Estimates, from a fitted model

For each compound: ML-estimated formation enthalpy [eV/atom]; ML-estimated bulk modulus [GPa]; ML-estimated melting point T_m [K]
YbOAs | -2.30, 101, 1700
sodium erbium fluoride (NaErF4) | -4.00, 76, 1200
Sb2Os0.97Ru0.03 | -0.07, 131, 1500
Mg(GaH4)2 | 0.00, 11.8, 330
indium(III) chloride (InCl3) | -1.40, 13.4, 680
Gd4MnSe3O7 | -2.77, 100, 1700
Ba2Nd2S5 | -2.37, 55, 1900
NaAuBr4 | -0.74, 13.5, 470
TiO3 | -2.49, 85, 1200
Tb3SiCl3O5 | -3.39, 100, 1700
Al2Co | -0.40, 131, 1400
tantalum dihydride (TaH2) | -0.16, 185, 1300
RhO | -0.70, 232, 1600
LiNiF3 | -2.61, 83, 1300
Cs2NaYCd2Cl10 | -2.06, 20.6, 860
Zn2C | 0.15, 142, 1400